Within ML-HSE06, Zr3AtH12C9Br3O8 (Cmc2_1) is found to have a predicted band gap of 3.48 eV.
lithium ruthenium oxide (Li2RuO4) (Pnma) was studied in ML-r2SCAN, where its average electron effective mass equals 8.7 mₑ.
As3Pd2RhS3 (Pca2_1) was studied in ML-HSE06, where its predicted band gap equals 0.37 eV.
A dilute Al dopant in fcc Zn was studied in ML-r2SCAN, where its impurity solution energy relative to its pure element equals 0.05 eV.
a-Ti12.3Ge9.9Si7.4Sr5.6O64.8 was studied in ML-r2SCAN+rVV10 (remark: a learned potential made the glass), where its mass density (ρ) equals 3.69 g/cm³.
barium platinum gold phosphide (BaPtAuP5) (Imm2) was studied in ML-r2SCAN, where its shear modulus equals 40.7 GPa.
Within ML-r2SCAN, a (12-32) slab of tungsten titanium nitride (WTi6N7) (R-3) is found to have an E_vac − EF of 3.00 eV.
Within ML-r2SCAN, Mg7Ga3 (C2/m) is found to have a Drude plasma frequency of 6.28 eV.
Within ML-r2SCAN+rVV10 with HSE06 band edges, H_i in CdMoTeO6 (P-42_1m) (remark: further charges may be stable) is found to have an E(+/0) - E_VBM of 3.04 eV.
La15In20I2Cl3 (P31m) was studied in ML-r2SCAN, where its ρ(300 K) equals 129 μΩ-cm.
NaNp2Ag8SeF15 (I-4m2) was studied in ML-r2SCAN, where its static εr equals 11.7.
Within ML-r2SCAN with HSE06's shift, a-GaAsTeSe (atomic ratio Ga:As:Te:Se = 13:18:20:49) (remark: a learned potential made the glass; this method failed a lab check) is found to have a predicted Tauc gap of 1.06 eV.